Predictions of a model fitted to DFT for real and hypothetical materials (not first-principles results):

ML-HSE06 gives PbIrCsH6 (space group P3m1) a predicted band gap of 2.97 eV.

ML-GW (G0W0 from r²SCAN) predicts that ZnSeO4 (space group Cmcm) has a predicted band gap of 5.22 eV.

ML-HSE06 predicts that NaPtRhO4 (space group Imma) has a predicted band gap of 2.90 eV.

ML-DD-RSH-CAM with spin-orbit coupling gives Ba3ZnGa5SiN9 (space group P21) a predicted band gap of 3.50 eV.

ML-HSE06 gives LiRuAsO6 (space group P-31c) a predicted band gap of 1.10 eV.

ML-HSE06 gives Pt7InGe2 (space group I4/mmm) a predicted band gap of 0.00 eV.

ML-HSE06 gives Co3Ti6Ba2N9 (space group P6_3/mmc) a predicted band gap of 0.00 eV.

ML-HSE06 predicts that Sr3ZnO4 (space group Pmn21) has a predicted band gap of 3.50 eV.

ML-HSE06 predicts that KMgMnBr5 (space group C2/c) has a predicted band gap of 4.94 eV.

ML-HSE06 predicts that NiBa2O4 (space group I4/mmm) has a predicted band gap of 0.00 eV.

ML-HSEsol gives CaBa4Se5 (space group R-3m) a predicted band gap of 2.66 eV.

ML-DD-RSH-CAM with spin-orbit coupling gives SnBe2Se4 (space group I-4) a predicted band gap of 2.09 eV.